# Values estimated by a neural network for real and hypothetical materials (not simulated directly)

When TlMnInBr6 in P-31c is calculated with ML-r2SCAN+U+rVV10, the hole mass is 1.33 mₑ.

When Zn3(NO3)2(N3) in Cmc2_1, #36 is calculated with ML-r2SCAN meta-GGA, the static dielectric constant is 6.6.

When S0.44Ta0.39Se0.14In0.03 glass is calculated with ML-r2SCAN+rVV10 (remark: a learned potential made the glass), the density is 8.35 g/cm³.

When Pb(111) on top of rutile-structured TiO2(110) is calculated with ML-r2SCAN+rVV10 (remark: this method failed a lab check), the work of separation is 0.79 J/m2.

We ran ML-HSE06 hybrid DFT on a (1 2 1) slab of MgB12C2 in Imma, #74 (from the bulk band edges) and found that its VBM depth below vacuum is 5.82 eV.

We ran ML-r2SCAN+rVV10 with HSE06 band edges on Nb(110) on top of Li-terminated LiAlO2(101) and found that its φBn is 1.65 eV.

When ScMn2Zr3 in P-3m1, #164 is calculated with ML-r2SCAN, quasi-harmonic to first order, the mean linear thermal expansion coefficient at room temperature from r2SCAN is 10.0 ppm/K.

When a neutral cadmium vacancy (V_Cd) in CdInSe2 in I-42d, #122 (Cd-rich) is calculated with ML-r2SCAN meta-GGA, the ΔEf is 0.50 eV.

We ran ML-r2SCAN+rVV10 on NiAl(110) on top of IrSi(011) (remark: this method failed a lab check) and found that its work of separation is 3.03 J/m2.

We ran ML-r2SCAN meta-GGA on a pair of Se_Cu and Cu_Se antisite defects in CuBSeS in Pna2_1, #33 (charge: 0) and found that its formation energy of a close antisite pair is 4.10 eV.

When Nb0.3Si0.27Mo0.23B0.2 glass (density 2.286 g/cm³) is calculated with ML-r2SCAN+rVV10 (remark: a learned potential made the glass), the elastic modulus (E) is 217 GPa.

When Se0.53As0.29Ge0.09Si0.09 glass is calculated with ML-r2SCAN+D3 (remark: a learned potential made the glass), the predicted E_gap (excl. tail states) is 1.75 eV.

When crystalline MoBiN2 on amorphous ZrO2 is calculated with ML-r2SCAN meta-GGA (remark: a learned potential made the glass), the unrelaxed Wad is 1.32 J/m2.

When BaIn2TiF8 in P2/m, #10 is calculated with ML-HSE06 hybrid DFT, the predicted band gap is 2.11 eV.

When a gallium atom occupying a tin lattice site (Ga_Sn) in K5SnP3 in I-42m, #121 (optimal growth conditions for forming the defect) is calculated with ML-r2SCAN with HSE06 band edges (remark: further charges may be stable), the formation energy with the Fermi level at midgap is 0.43 eV.

We ran ML-r2SCAN meta-GGA on YbNi3 in R-3m, #166 and found that its ΔHf is -0.26 eV per atom.

When Mg2Be17 in R-3m is calculated with ML-r2SCAN+rVV10, the predicted band gap is 0.00 eV.

When a TlI(001) [Cmcm]/LaAlO3(110) [Pm-3m] heterostructure is calculated with ML-r2SCAN+rVV10 with HSE06 band edges, the valence-band offset (TlI minus LaAlO3) is 1.56 eV.

We ran ML-HSE06, on the structure from r2SCANh on SnMoO4 in Pnna and found that its ε∞ (HSE06) is 6.41.

We ran ML-r2SCAN with HSE06 band edges on a film of ScNiSi on GaAs(100) (remark: this method failed a lab check) and found that its φBn is 0.44 eV.

When a SrSnO3/CaSnO3 heterostructure, strained to Ba0.5Sr0.5TiO3 (001) is calculated with an ML model of a dielectric-dependent hybrid+SOC (remark: this method failed a lab check), the valence-band offset (SrSnO3 minus CaSnO3) is 0.04 eV.

We ran ML-r2SCAN meta-GGA on CrB on ZnSe(001) and found that its interface energy per unit area is 2.43 J/m2.

We ran ML-r2SCAN+rVV10 with HSE06 band edges on a NiO(100) [Fm-3m]/Sm2O2S(01-11) [P-3m1] heterostructure (remark: 4f levels left out) and found that its valence-band offset (NiO minus Sm2O2S) is 0.13 eV.

We ran ML-r2SCAN meta-GGA on Zr2Ti14AlPd10C5 in Immm, #71 and found that its plasma frequency is 2.07 eV.